ML-DFT-r2SCAN predicts that MgTi<sub>4</sub>Mn<sub>2</sub> (01-18) (space group R-3m) has a surface energy of 1.7 J/m².